Estimated by a model fitted to DFT

ML-r2SCAN+rVV10 predicts that the TaO₂ (110) (P4₂/mnm)/Ti₂GaN (0001) (P6₃/mmc) interface has a work of separation of 3.69 J/m². ML-r2SCAN+rVV10 gives the Ca (110) (Fm3̄m)/Mg (101̄1) (P6₃/mmc) interface a work of separation of 1.12 J/m².